Estimated by a model fitted to DFT

{"formula": "wurtzite GaN", "sg": "P6_3mc, #186", "case": "N self-interstitial complexed with vanadium in an interstitial position", "xc": "ML-estimated hybrid DFT (HSE06)", "remark": "shallow levels aren't counted", "E(+2/+1) - E_VBM [eV]": 2.13}
{"formula": "HfO2", "sg": "Pca21", "case": "Mo on Hf's site next to Ta on Hf's site", "xc": "ML-HSE06", "remark": "shallow levels aren't counted", "ε(-7/-8) referenced to the valence band edge [eV]": 5.92}
{"formula": "InGaZnO4", "sg": "P2/m", "case": "W on In's site next to Zr on Zn's site, an ordered alloy", "xc": "surrogate HSE06", "remark": "shallow levels aren't counted", "+5/+4 thermodynamic level (from VBM) [eV]": 1.58}
{"formula": "alpha-quartz GeO2", "sg": "P3121", "case": "S on O's site next to interstitial Cu", "xc": "surrogate HSE06", "remark": "shallow levels aren't counted", "+1/-1 thermodynamic level (from VBM) [eV]": 4.57}